Surrogate-model predictions

Crystal; Method; Remark; Result
CuAu(101)–Ti2N(110) (anti-rutile structure) interface; ML-r2SCAN+rVV10; this method has passed no lab check, and failed one on pairs that react; reversible work per unit area to separate the interface into two free surfaces 3.1 J m⁻²
film of fcc Co(111) on Ba3SnO(111); ML-r2SCAN+rVV10; -; work per unit area to separate the interface into two free surfaces 2.2 J m⁻²
film of CuSe2(101) on V2GaC(0001); ML-r2SCAN+rVV10; -; work per unit area to separate the interface into two free surfaces 3.9 J m⁻²
film of YPt3(100) on ZrTe3(001); ML-r2SCAN+rVV10; -; work per unit area to separate the interface into two free surfaces 1.7 J m⁻²
P41212 SiO2(100) on Fm-3m CdO(100); ML-r2SCAN+rVV10; -; work per unit area to separate the interface into two free surfaces 2.1 J m⁻²
film of CrB4(100) on ScS(100); ML-r2SCAN+rVV10; -; work per unit area to separate the interface into two free surfaces 2.8 J m⁻²
film of Ca(110) on LaMg(100); ML-r2SCAN+rVV10; -; work per unit area to separate the interface into two free surfaces 1.1 J m⁻²
film of Ti2AlC(0001) on Nb3Te(110); ML-r2SCAN+rVV10; -; work per unit area to separate the interface into two free surfaces 4 J m⁻²
film of V3Sb(110) on Ba2CaWO6(112); ML-r2SCAN+rVV10; this method failed a lab check: work of separation; work per unit area to separate the interface into two free surfaces 2.5 J m⁻²
film of fcc Co(100) on Cr5B3(112); ML-r2SCAN+rVV10; -; work per unit area to separate the interface into two free surfaces 4.7 J m⁻²
Pb(111)–Ta2Si(112) (CuAl2 structure) interface; ML-r2SCAN+rVV10; this method has passed no lab check, and failed one on pairs that react; reversible work per unit area to separate the interface into two free surfaces 2 J m⁻²
Cu(001)–CaO(001) (rock salt structure) interface; ML-r2SCAN+rVV10; this method failed a lab check: a work of adhesion's change between two substrates; reversible work per unit area to separate the interface into two free surfaces 0.9 J m⁻²
Mo(110)–WO3(001) (monoclinic tungsten trioxide structure) interface; ML-r2SCAN+rVV10; this method failed a lab check: a work of adhesion's change between two substrates; reversible work per unit area to separate the interface into two free surfaces 2 J m⁻²
Fd-3m LiZn(111) on P-62m Pd2Si(0001); ML-r2SCAN+rVV10; -; work per unit area to separate the interface into two free surfaces 2.3 J m⁻²
I4/mcm TiSb2(110) on P6/mmm HfB2(10-11); ML-r2SCAN+rVV10; -; work per unit area to separate the interface into two free surfaces 2.4 J m⁻²
film of Rb2S3(010) on KF(100); ML-r2SCAN+rVV10; -; work per unit area to separate the interface into two free surfaces 0.3 J m⁻²
film of NiSi2(110) on K2SiF6(110); ML-r2SCAN+rVV10; this method failed a lab check: work of separation; work per unit area to separate the interface into two free surfaces 0.3 J m⁻²
I4/mcm V5Si3(101) on P-3m1 Ta2C(0001); ML-r2SCAN+rVV10; -; work per unit area to separate the interface into two free surfaces 4.9 J m⁻²
Im-3m Nb(100) on I-42m NiSi3P4(100); ML-r2SCAN+rVV10; this method failed a lab check: work of separation; work per unit area to separate the interface into two free surfaces 4.2 J m⁻²
Cmc21 Bi2SiO5(110) on Pnma YF3(010); ML-r2SCAN+rVV10; -; work per unit area to separate the interface into two free surfaces 0.3 J m⁻²
Pnma Rb2ZnCl4(001) on P63/mmc WSe2(0001); ML-r2SCAN+rVV10; -; work per unit area to separate the interface into two free surfaces 0.2 J m⁻²
film of RuAl(110) on K3OI(110); ML-r2SCAN+rVV10; this method failed a lab check: work of separation; work per unit area to separate the interface into two free surfaces 0.5 J m⁻²
film of Fe3Si(110) on WTe2(001); ML-r2SCAN+rVV10; -; work per unit area to separate the interface into two free surfaces 1.1 J m⁻²
Mg(0001)–LiNbO3(11−20) (lithium niobate structure) interface; ML-r2SCAN+rVV10; this method failed a lab check: a work of adhesion's change between two substrates; reversible work per unit area to separate the interface into two free surfaces 1.1 J m⁻²
P63/mmc Ta2GaC(0001) on P6/mmm ThNi2(10-10); ML-r2SCAN+rVV10; -; work per unit area to separate the interface into two free surfaces 5.2 J m⁻²
film of YTaO4(010) on tetragonal PbTiO3(100); ML-r2SCAN+rVV10; -; work per unit area to separate the interface into two free surfaces 1.1 J m⁻²
film of ThN(100) on MgTi2O5(110); ML-r2SCAN+rVV10; this method failed a lab check: work of separation; work per unit area to separate the interface into two free surfaces 2.3 J m⁻²
I41md NbAs(101) on Im-3m Li(110); ML-r2SCAN+rVV10; -; work per unit area to separate the interface into two free surfaces 2.4 J m⁻²
film of RbDyO2(10-14) on Ba2ZnO3(001); ML-r2SCAN+rVV10; -; work per unit area to separate the interface into two free surfaces 0.8 J m⁻²
F-43m CdSe(100) on P4/nmm ThOTe(001); ML-r2SCAN+rVV10; -; work per unit area to separate the interface into two free surfaces 0.4 J m⁻²
P6/mmm ScB2(10-11) on Fm-3m PmPo(100); ML-r2SCAN+rVV10; -; work per unit area to separate the interface into two free surfaces 1.7 J m⁻²
film of Nb2GaC(0001) on cubic ZnS(100); ML-r2SCAN+rVV10; this method failed a lab check: work of separation; work per unit area to separate the interface into two free surfaces 2.8 J m⁻²